Machine-learning estimates, not calculations

According to ML-r2SCAN, diffusion of interstitial Fe in rhombohedral yttrium oxyfluoride (R3̄m) (+3 charge state) has a migration barrier of 2.28 eV.
At the ML-HSE06 level, a defect pair of the Li interstitial and a Ti atom occupying a Zr lattice site in baddeleyite (zirconia) shows a binding energy E_b (> 0 is attractive) for Ti_Zr′ + Liᵢ× → (Ti_Zr–Liᵢ)′ of 0.81 eV.
According to ML-estimated HSE06, diffusion of interstitial Cd in wurtzite aluminum nitride (P6₃mc) (+2 charge state) has a migration barrier of 0.97 eV.
At the ML-estimated HSE06 level, a defect pair of a B vacancy and a N antisite on the B site in h-boron nitride shows a binding energy E_b (> 0 is attractive) for Fermi energy at the valence band edge of 2.04 eV.
At the ML-estimated r2SCAN level, vacancy-mediated Re diffusion on the La sublattice in hexagonal lanthanum oxide (P3̄m1) (-4 charge state) shows a migration barrier of 1.97 eV.
At the surrogate HSE06 level, C on Ga's site next to Zr on Ga's site in β-Ga2O3 (C2/m) (remark: shallow levels aren't counted) shows an E_c − ε(2+/0) of 0.21 eV.
According to ML-r2SCAN, vacancy-mediated Mn diffusion on the Mg sublattice in rock-salt magnesium oxide (Fm3̄m) (-2 charge state) has a migration barrier of 2.04 eV.
According to ML-predicted HSE06, a defect pair of the vanadium interstitial and the Fe interstitial in diamond cubic silicon (Fd3̄m) (remark: shallow levels aren't counted) has an ε(2+/+) − E_v of 0.31 eV.
According to surrogate HSE06, a defect pair of the Co interstitial and a F atom occupying an O lattice site in rutile titanium dioxide has a binding energy E_b (> 0 is attractive) for F_O• + Coᵢ•• → (F_O–Coᵢ)••• of -0.09 eV.
According to ML-HSE06, interstitial O next to interstitial O in diamond-cubic Ge (Fd-3m) has a binding energy E_b (> 0 is attractive) for neutral pair from neutral constituents of 0.6 eV.
According to ML-HSE06, a defect pair of the H interstitial and an I atom occupying a N lattice site in β-silicon nitride has a binding energy E_b (> 0 is attractive) for Fermi energy at the valence band edge of -1.01 eV.
At the ML-predicted HSE06 level, Sn on C's site next to interstitial O in C (Fd-3m) (remark: shallow levels aren't counted) shows an ε(+/0) − E_v of 0.49 eV.
According to ML-predicted HSE06, a defect pair of the Fe interstitial and a Si vacancy in zinc-blende SiGe (ordered arrangement of the alloy atoms) has a binding energy E_b (> 0 is attractive) for Fermi energy at the conduction band edge of 1.38 eV.
At the surrogate HSE06 level, C on Si's site next to F on C's site in 3C-SiC (F-43m) (remark: shallow levels aren't counted) shows an ε(3+/2+) − E_v of 0.64 eV.
At the ML-r2SCAN level, vacancy-mediated F diffusion on the Ag sublattice in fcc silver (Fm3̄m) shows a migration barrier of 0.47 eV.
According to ML-predicted HSE06, a defect pair of a Li atom occupying a Si lattice site and a C atom occupying an O lattice site in alpha-quartz silica has a binding energy E_b (> 0 is attractive) for C_O•• + Li_Si′ → (C_O–Li_Si)• of 8.79 eV.
At the estimated HSE06 level, a defect pair of a Ge atom occupying an In lattice site and a Cu atom occupying an In lattice site in bixbyite indium oxide (Ia3̄) (remark: shallow levels aren't counted) shows an ε(+/0) − E_v of 0.99 eV.
At the estimated HSE06 level, As on Ga's site next to Cl on N's site in wurtzite GaN (P63mc) (remark: shallow levels aren't counted) shows an ε(4+/2+) − E_v of 1.06 eV.
According to estimated r2SCAN, vacancy-mediated As diffusion on the O sublattice in wurtzite zinc oxide (P6₃mc) (-1 charge state) has a migration barrier of 2.77 eV.
According to ML-estimated r2SCAN, Zr migration by the interstitial mechanism in Cu2O (Pn-3m) (cuprite, charge +2) has a migration barrier of 0.67 eV.
According to ML-estimated r2SCAN, vacancy-mediated Sr diffusion on the Ga sublattice in zinc-blende gallium arsenide (F4̄3m) (-4 charge state) has a migration barrier of 2.38 eV.
At the ML-predicted HSE06 level, a defect pair of a Zn atom occupying a Ga lattice site and a Mg atom occupying a Ga lattice site in gallium antimonide-I shows a binding energy E_b (> 0 is attractive) for Mg_Ga′ + Zn_Ga′ + h⁺ → (Mg_Ga–Zn_Ga)′ of -0.07 eV.
According to estimated HSE06, a defect pair of a Cd vacancy and a Mn atom occupying a Cd lattice site in zinc-blende cadmium telluride (F4̄3m) has a binding energy E_b (> 0 is attractive) for neutral pair from neutral constituents of 0.23 eV.
According to surrogate HSE06, In on Sr's site next to Sb on Ti's site in tetragonal SrTiO3 (I4/mcm) has a binding energy E_b (> 0 is attractive) for In_Sr• + Sb_Ti• → (In_Sr–Sb_Ti)•• of -0.06 eV.
At the ML-estimated HSE06 level, a defect pair of the Cr interstitial and a Si atom occupying a Hf lattice site in HZO (Pc) (ordered arrangement of the alloy atoms) (remark: shallow levels aren't counted) shows an ε(4+/3+) − E_v of 1.59 eV.
According to surrogate r2SCAN, Sb migration by the interstitial mechanism in SnO (P4/nmm) (tetragonal, charge +1) has a migration barrier of 0.75 eV.
At the ML-predicted r2SCAN level, diffusion of interstitial Sn in garnet YAG (Ia3̄d) (+4 charge state) shows a migration barrier of 1.64 eV.
At the estimated HSE06 level, a defect pair of a S atom occupying an O lattice site and a B atom occupying a Hf lattice site in hafnium oxide (Pca2₁) (remark: shallow levels aren't counted) shows an ε(+/−) − E_v of 2.49 eV.
At the estimated r2SCAN level, vacancy-mediated S diffusion on the N sublattice in rock-salt zirconium nitride (Fm3̄m) shows a migration barrier of 3.88 eV.
According to surrogate HSE06, a defect pair of a Lu atom occupying an Al lattice site and a B atom occupying a La lattice site in rhombohedral lanthanum aluminate (R3̄c) has a binding energy E_b (> 0 is attractive) for B_La• + Lu_Al× → (B_La–Lu_Al)• of 0.8 eV.
At the ML-HSE06 level, a defect pair of a Zn atom occupying an Al lattice site and a Mn atom occupying an Al lattice site in alpha-alumina shows a binding energy E_b (> 0 is attractive) for Fermi energy at mid-gap of -0.39 eV.
According to ML-HSE06, a defect pair of a N atom occupying a F lattice site and a N atom occupying a F lattice site in fluorite calcium fluoride has a binding energy E_b (> 0 is attractive) for N_F× + N_F× → (N_F–N_F)× of 3.36 eV.